Estimates from a network trained on simulations for known or invented materials:

ML-DFT-r2SCAN run on SeLa3Mg2Ag3As6 (space group Cm, monoclinic), neutral V_La center, lanthanum-rich environment finished: defect formation enthalpy ΔH_f = 6.32 eV
ML-r²SCAN+rVV10 with HSE06 band edges run on PdTe2/1L ZrS3 (remark: this method failed a lab check) finished: E_c − E_F at the interface = 0.25 eV